SiTi5N4 (space group C2/m), (11-2) surface | ML-r²SCAN | work function 3.23 eV
Pnma MoO3(100)/Fm-3m ThO2(110) heterointerface | ML-r2SCAN+rVV10 with HSE06 band edges | valence band lineup (MoO3 measured from ThO2) -2.12 eV
O2Ru4P3 (space group P-62m) | ML-r2SCAN+rVV10 | E_f -0.90 eV per atom
Cu5ScO4 (space group Pc) | ML-r²SCAN | estimated band gap Eg 0.22 eV
LaYHf3O9 (space group Ccce), V_Y⁰ defect, Y-rich chemical potentials | ML-r²SCAN | ΔEf 13.80 eV
PuO3 (space group Pm-3m) | ML-HSE06 | estimated band gap Eg 1.23 eV
ZnxCd1−xS (x = 0.625)–AlP heterointerface, (001) orientation, at the in-plane lattice constant of GaAs | ML-HSE06 + spin-orbit coupling (remark: this method failed a lab check) | valence band lineup (Zn0.625Cd0.375S measured from AlP) -0.66 eV
Sr2TiO4 (space group I4/mmm) | ML-QSGW | estimated band gap Eg 5.17 eV